Estimates for ideal, clean interfaces

Q: What does surrogate r2SCAN+rVV10 give for fluorite-type PtIn$_{2}$(111) grown on antifluorite Na$_{2}$O(111) (remark: this method failed a lab check: work of separation)?
A: The ideal work of separation (W$_{sep}$) is 0.65 J/m^2.

Task: estimate the surrogate r2SCAN+rVV10 result for hexagonal Cr$_{2}$AlC(0001) grown on fcc Ni(111).
Answer: ideal work of separation (W$_{sep}$) 5.43 J/m^2

Task: estimate the surrogate r2SCAN+rVV10 result for tetragonal Ca$_{2}$ZnN$_{2}$(110) grown on hexagonal ZnO(10$\bar{1}$0).
Answer: ideal work of separation (W$_{sep}$) 1.52 J/m^2

Task: estimate the surrogate r2SCAN+rVV10 result for β-Mo$_{2}$N(101) grown on orthorhombic MgSiN$_{2}$(100) (remark: this method failed a lab check: work of separation).
Answer: ideal work of separation (W$_{sep}$) 2.82 J/m^2